According to ML-r²SCAN, a-Ge₂₃Se₅₁Te₂₆ (remark: a learned potential made the glass) has a static dielectric constant of 12.1.